Calculated results with some random noise added

Q: What does approximate HSE06 give for Sc on Al's site next to a vacancy of Al in wurtzite AlN (remark: Sc_Al–v_Al can rearrange into a lower defect)?
A: The ε(+1/0) above the valence band maximum is 0.62 eV.

Task: estimate the approximate HSE06 result for the 1NN complex of one Al atom in place of a host Hf atom with Ta on the Hf sublattice in monoclinic HfO2 (P21/c).
Answer: ε(+1/0) referenced to the valence band edge 0.7 eV

Q: What does approximate HSE06 give for a complex of N at an O site and a La vacancy in rhombohedral LaAlO3 (R-3c)?
A: The +3/+2 thermodynamic level (from VBM) is 0.59 eV.

Task: estimate the approximate HSE06 result for the nearest-neighbour configuration of Mg at a site normally held by B and a vacancy left by a missing N atom in hexagonal BN (remark: at or just beyond a band edge in HSE06).
Answer: +2/+1 ionization level above the VBM -0.46 eV

Q: What does approximate HSE06 give for beryllium on the gallium site paired with the gallium vacancy in β-Ga2O3 (remark: Be_Ga–v_Ga(-4) may not be converged; Be_Ga–v_Ga can rearrange into a lower defect)?
A: The energy of the -3/-4 transition above the valence band top is 2.02 eV.

Q: What does approximate HSE06 give for B on Si's site next to a vacancy of C in 4H-SiC (P63mc)?
A: The (0/-1) level measured from the valence band maximum is 2.42 eV.

Task: estimate the approximate HSE06 result for Si on Al's site next to a vacancy of Al in θ-Al2O3 (remark: the host may rearrange around Si_Al–v_Al(+2); the host may rearrange around Si_Al–v_Al(+1)).
Answer: (+2/+1) level measured from the valence band maximum -0.09 eV

Task: estimate the approximate HSE06 result for a complex of Al substituting for Ga and an extra, interstitial O atom in crystalline InGaZnO4, with Ga and Zn ordered in rows.
Answer: thermodynamic charge transition level (0/-2) from the valence band 2.87 eV